# Predictions of a model fitted to DFT for possibly hypothetical materials (not calculations)

formula; space group; theory; threshold energy for direct absorption of 10 per micrometer [eV]
SnTaO4; C2; ML-r²SCAN shifted to the HSE06 gap; 3.46